Estimates for ideal, clean interfaces

YAg(110) deposited on Ho2O2Se(01-11) | surrogate r2SCAN+rVV10 (remark: this method failed a lab check: work of separation) | work of separation W_sep 1.8 J/m2
RhSi(110) (FeSi structure) with a Ga(010) overlayer | surrogate r2SCAN+rVV10 (remark: this method has passed no lab check, and failed one on pairs that react) | work of separation W_sep 2.14 J/m2
P4/mbm KAlF4(102) on R-3m Ca2AsI(10-14) | surrogate r2SCAN+rVV10 | work of separation W_sep 0.52 J/m2
Ag2SeO4(111) deposited on TiO2(100) [P4_2/mnm] | surrogate r2SCAN+rVV10 | work of separation W_sep 0.46 J/m2
Pm-3m YbIn(100) on R-3m Sb(0001) | surrogate r2SCAN+rVV10 | work of separation W_sep 1.38 J/m2
MoSi2(101) deposited on BeO2H2(001) | surrogate r2SCAN+rVV10 (remark: this method failed a lab check: work of separation) | work of separation W_sep 0.53 J/m2
YZn(100) deposited on CaTi2O4(001) | surrogate r2SCAN+rVV10 | work of separation W_sep 2 J/m2
I41/amd Sn(101) on P63/mmc Ru2B3(10-10) | surrogate r2SCAN+rVV10 | work of separation W_sep 2.25 J/m2
LuMg(111) deposited on Tm(0001) | surrogate r2SCAN+rVV10 | work of separation W_sep 2.25 J/m2
BaNbO3(111) deposited on BaPdS2(010) | surrogate r2SCAN+rVV10 (remark: this method failed a lab check: work of separation) | work of separation W_sep 1.89 J/m2
CuAu(101) deposited on cubic CdSe(100) | surrogate r2SCAN+rVV10 (remark: this method failed a lab check: work of separation) | work of separation W_sep 0.96 J/m2
Nb(110) deposited on CsICl2(01-12) | surrogate r2SCAN+rVV10 (remark: this method failed a lab check: work of separation) | work of separation W_sep 2.64 J/m2
CaAg(111) deposited on TaNi2(001) | surrogate r2SCAN+rVV10 | work of separation W_sep 2.66 J/m2
NbGe2(10-10) deposited on Lu2Ti2O7(110) | surrogate r2SCAN+rVV10 (remark: this method failed a lab check: work of separation) | work of separation W_sep 1.48 J/m2
Mg(10-10) deposited on TaBO4(110) | surrogate r2SCAN+rVV10 (remark: this method failed a lab check: work of separation) | work of separation W_sep 1.49 J/m2
Ti(0001) on Mo2C(110) (ζ-Fe2N structure) | surrogate r2SCAN+rVV10 (remark: this method has passed no lab check, and failed one on pairs that react) | work of separation W_sep 5.16 J/m2
Al(001) on PtSi(111) (MnP structure) | surrogate r2SCAN+rVV10 (remark: this method has passed no lab check, and failed one on pairs that react) | work of separation W_sep 2.57 J/m2
Sc-ended ScB2(0001) (aluminium diboride structure) with an AgMg(110) overlayer | surrogate r2SCAN+rVV10 (remark: this method has passed no lab check, and failed one on pairs that react) | work of separation W_sep 2.29 J/m2
CaO(001) (rock salt structure) with a Pt3Sn(111) overlayer | surrogate r2SCAN+rVV10 (remark: this method failed a lab check: a work of adhesion's change between two substrates) | work of separation W_sep 0.96 J/m2
TiAlN2(001) [rock salt (100)] deposited on Ni2B(211) | surrogate r2SCAN+rVV10 | work of separation W_sep 3.05 J/m2
Pm-3m VTc(111) on P42/mnm CrO2(101) | surrogate r2SCAN+rVV10 | work of separation W_sep 3.55 J/m2
W2C(010) deposited on GeF2(101) | surrogate r2SCAN+rVV10 (remark: this method failed a lab check: work of separation) | work of separation W_sep 2.24 J/m2
Fm-3m CoSi2(110) on Imma BaAg2(112) | surrogate r2SCAN+rVV10 | work of separation W_sep 2.05 J/m2
HoRh(111) deposited on monoclinic MoO2(10-1) | surrogate r2SCAN+rVV10 | work of separation W_sep 2.4 J/m2
Bi2Se3(0001) deposited on Gd3NbO7(100) | surrogate r2SCAN+rVV10 | work of separation W_sep 0.72 J/m2
SrSn2As2(0001) deposited on cubic GeTe(111) | surrogate r2SCAN+rVV10 (remark: this method failed a lab check: work of separation) | work of separation W_sep 0.63 J/m2
Zr2InN(0001) deposited on TlBr(110) | surrogate r2SCAN+rVV10 (remark: this method failed a lab check: work of separation) | work of separation W_sep 1.63 J/m2
NbSe2(0001) deposited on Zr3Al3C5(0001) | surrogate r2SCAN+rVV10 | work of separation W_sep 2.53 J/m2
Al-ended AlB2(0001) (aluminium diboride structure) with a Pd(001) overlayer | surrogate r2SCAN+rVV10 (remark: this method has passed no lab check, and failed one on pairs that react) | work of separation W_sep 5.36 J/m2
NbAu2(10-10) deposited on ZnO2H2(010) | surrogate r2SCAN+rVV10 (remark: this method failed a lab check: work of separation) | work of separation W_sep 2.28 J/m2
Fd-3m LaPt2(111) on Cmcm Pd3Te2(010) | surrogate r2SCAN+rVV10 | work of separation W_sep 2.63 J/m2
Pm-3m HoRh(110) on I4/mmm TaNi2(112) | surrogate r2SCAN+rVV10 | work of separation W_sep 3.48 J/m2